Surrogate-model predictions

compound  theory  remark  work of separation [J/m²]
P6422 TaSi2(10-11) on I4/mmm In(110)  surrogate r²SCAN+rVV10  -  1.73
GaN(11-20) (P63mc) covered by HfS3(001) (P21/m)  surrogate r²SCAN+rVV10  -  0.34
CaCN2(01-12) (R-3m) covered by Ta2N(0001) (P-31m)  surrogate r²SCAN+rVV10  this method failed a lab check: work of separation  1.41
PtCoO2(0001) (R-3m) covered by HgIn(11-20) (R-3m)  surrogate r²SCAN+rVV10  -  3.24
In2Ge2O7(110) (C2/m) covered by TiSi2(021) (Cmcm)  surrogate r²SCAN+rVV10  this method failed a lab check: work of separation  1.67
HfTe5(010) (Cmcm) covered by Ru(0001) (P63/mmc)  surrogate r²SCAN+rVV10  -  1.31
CaIn2P2(10-10) (P63/mmc) covered by BaMgF4(010) (Cmc21)  surrogate r²SCAN+rVV10  -  0.4
Fd-3m MgAl2O4(110) on Fm-3m Li2Se(110)  surrogate r²SCAN+rVV10  -  1.24
Im-3m W(111) on P-4m2 AlGaAs2(100) [zincblende (110)]  surrogate r²SCAN+rVV10  this method failed a lab check: work of separation  2.67
RuAs2(010) (Pnnm) covered by ZnSiO3(100) (C2/c)  surrogate r²SCAN+rVV10  -  0.83
Pb(001) deposited on α-MoB-structured WB(112)  surrogate r²SCAN+rVV10  this method has passed no lab check, and failed one on pairs that react  1.56
Co2MnAl(111) (Fm-3m) covered by Sn(101) (I41/amd)  surrogate r²SCAN+rVV10  -  3.09
Si(100) (Fd-3m) covered by TaAs(001) (I41md)  surrogate r²SCAN+rVV10  this method failed a lab check: work of separation  3.57
Pbam Ti9Se2(010) on Pm-3m ScRh3(100)  surrogate r²SCAN+rVV10  -  4.01
Lu(0001) (P63/mmc) covered by TmMg(110) (Pm-3m)  surrogate r²SCAN+rVV10  -  2.39
Fddd TiSi2(010) on P21/c MoO2(010)  surrogate r²SCAN+rVV10  -  2.07